# Machine-learning estimates for materials that may not exist (not simulated directly)

Calculations on a (100)-oriented surface of FeSbO₄ (iron(III) antimonate) [I4₁md, No. 109] (from the bulk band edges) with ML-HSE yield a valence band maximum below the vacuum level of 8.72 eV.
Calculations on In0.875Al0.125As/In0.25Al0.75As on InP(001) with ML-HSE06 + SOC (remark: this method failed a lab check) yield a valence band lineup (first layer measured from the second layer) of 0.35 eV.
With ML-r²SCAN, we obtain for the SrLa₃LuSi₃O₁₃(102) surface [P2₁, No. 4] a valence band maximum below the vacuum level of 5.51 eV.
With ML-r²SCAN with HSE06's shift, we obtain for amorphous Ti55Nb41Al4 oxide (remark: a learned potential made the glass; this method failed a lab check) an estimated E_Tauc of 4.08 eV.
Calculations on CdZn7P16 [C2] with ML-evGW0 yield an estimated electronic band gap of 2.23 eV.
With ML-r²SCAN+rVV10, we obtain for (Al₂O₃)₀.₆₄(Bi₂O₃)₀.₃₆ glass (remark: a learned potential made the glass) an energy of formation from the elements of -2.53 eV/atom.
With ML-r²SCAN, we obtain for amorphous Mo14Ge13Te58Se15 (remark: a learned potential made the glass) a low-frequency dielectric constant of 21.2.
With ML-r²SCAN with HSE06's shift, we obtain for Ge₇Si₁₃Te₃₉Se₄₁ glass (remark: a learned potential made the glass; this method failed a lab check) an estimated E_Tauc of 1.00 eV.
With ML-GGA-PBEsol, we obtain for Sc3ZrN4 [Pm-3m] a ρ(300 K) of 10.0 uOhm cm.
With ML-r²SCANh, we obtain for CuAlSnTe₄ [I4̄, No. 82] a static relative permittivity of 12.4.
With ML-r²SCAN+rVV10, we obtain for Zr₀.₇₃Al₀.₂₇O₀.₇₄₆N₀.₇₄₆ glass (remark: a learned potential made the glass) a density (d) of 5.06 g/cm³.
Calculations on the Ca₂In₂P₃(100) surface [C2/m, No. 12] with ML-r²SCAN+rVV10 yield a surface energy per unit area of 0.83 J/m^2.